# ML estimates for possibly hypothetical materials (not calculations)

BiZnCoO5 (space group P21/c), O migration by the vacancy mechanism, charge: -2, path: the easiest; ML-HSE06 on a learned potential's paths; diffusion energy barrier 0.86 eV
CuAuSe₃S (space group P2₁/m), vacancy-mediated Au self-diffusion, ion charge: 2, path: the easiest; ML-r2SCAN on a learned potential's paths; diffusion energy barrier 1.34 eV
HgF₂ (space group P6₃mc), vacancy-mediated F self-diffusion, ion charge: -1, path: the easiest; ML-r2SCAN on a learned potential's paths; diffusion energy barrier 0.16 eV
RbLiS₃O₁₀ (space group P4/mmm), Li hopping between interstitial positions, ion charge: 1, path: the easiest; ML-HSE06 on a learned potential's paths; diffusion energy barrier 0.47 eV
Ti₂B₃ (space group Cmcm), B hopping between interstitial positions, path: the easiest; ML-r2SCAN on a learned potential's paths; diffusion energy barrier 1.43 eV
ZrC (space group Cmcm), C migration by the vacancy mechanism, path: the easiest; ML-r2SCAN on a learned potential's paths; diffusion energy barrier 3.16 eV
Mg₅Ga (space group Amm2), Ga hopping between interstitial positions, path: the easiest; ML-r2SCAN on a learned potential's paths; diffusion energy barrier 0.28 eV
SrSe (space group Fm3̄m), Se hopping between interstitial positions, path: the easiest; ML-r2SCAN+rVV10 on a learned potential's paths; diffusion energy barrier 0.21 eV
CoScO₃ (space group R3c), vacancy-mediated Sc self-diffusion, ion charge: 3, path: the easiest; ML-HSE06 on a learned potential's paths; diffusion energy barrier 2.20 eV
SrBr₂ (space group Pnma), vacancy-mediated Sr self-diffusion, ion charge: 2, path: the easiest; ML-HSE06 on a learned potential's paths; diffusion energy barrier 1.03 eV
Fe4Zr3O12 (space group P-1), Fe migration by the vacancy mechanism, charge: 3, path: the easiest; ML-HSE06 on a learned potential's paths; diffusion energy barrier 1.64 eV
CuNiO₂ (space group Cmcm), O hopping between interstitial positions, ion charge: -2, path: the easiest; ML-r2SCAN+U on a learned potential's paths; diffusion energy barrier 1.03 eV
YGa₄TcMo₂Ir₄ (space group C2/m), vacancy-mediated Ga self-diffusion, path: the easiest; ML-r2SCAN on a learned potential's paths; diffusion energy barrier 1.35 eV
BaLa₂O₄ (space group Pnma), vacancy-mediated O self-diffusion, ion charge: -2, path: the easiest; ML-HSE06 on a learned potential's paths; diffusion energy barrier 0.39 eV
CoFe2O4 (space group Imma), Co migration by the vacancy mechanism, charge: 3, path: the easiest; ML-r2SCAN+U on a learned potential's paths; diffusion energy barrier 0.88 eV
Sr₅Zn₂Sn₁₀Pt₆Au₂ (space group P4̄m2), Sr hopping between interstitial positions, path: the easiest; ML-r2SCAN on a learned potential's paths; diffusion energy barrier 0.81 eV